Crystal, Functional, Rigid work of separation [J m-2]
Pb(111)/single-layer BiOBr contact, ML-r²SCAN+rVV10, 0.31
monolayer ZrSe2 on PtTe, ML-r²SCAN+rVV10, 0.30
Nb₂CS₂/single-layer PbI₂ contact, ML-r²SCAN+rVV10, 0.21
RhTe₂/single-layer h-BN contact, ML-r²SCAN+rVV10, 0.25
W(100)/single-layer ZrSe₂ contact, ML-r²SCAN+rVV10, 2.36
NiTe₂/single-layer MoSSe (S side down) contact, ML-r²SCAN+rVV10, 0.30
NbS₂/single-layer MoSSe (Se side down) contact, ML-r²SCAN+rVV10, 0.36
Pd(110)/single-layer GeS contact, ML-r²SCAN+rVV10, 3.46
Bi(0001)/single-layer InSe contact, ML-r²SCAN+rVV10, 0.25
Pd(110)/single-layer WSSe (S side down) contact, ML-r²SCAN+rVV10, 1.51
monolayer PtTe2 on In(101), ML-r²SCAN+rVV10, 0.57
TiC(100)/single-layer InSe contact, ML-r²SCAN+rVV10, 0.36
Pt(111)/single-layer MoSi₂N₄ contact, ML-r²SCAN+rVV10, 0.55
Rh(100)/single-layer MoSSe (Se side down) contact, ML-r²SCAN+rVV10, 1.57
Zr(0001)/single-layer HfSe₂ contact, ML-r²SCAN+rVV10, 2.17
NiAl(110)/single-layer MoSe₂ contact, ML-r²SCAN+rVV10, 0.74
Ag(100)/single-layer Bi₂Se₃ contact, ML-r²SCAN+rVV10, 0.83
HfSiS/single-layer WSSe (S side down) contact, ML-r²SCAN+rVV10, 0.29
In(001)/single-layer SnO contact, ML-r²SCAN+rVV10, 0.34
WSi₂(110)/single-layer PtS₂ contact, ML-r²SCAN+rVV10, 1.43
monolayer GaSe on Fe(110), ML-r²SCAN+rVV10, 1.07
Au(110)/single-layer BiOI contact, ML-r²SCAN+rVV10, 0.52
Td-WTe₂/single-layer ZrNCl contact, ML-r²SCAN+rVV10, 0.22
Ni(100)/single-layer PtSe₂ contact, ML-r²SCAN+rVV10, 1.83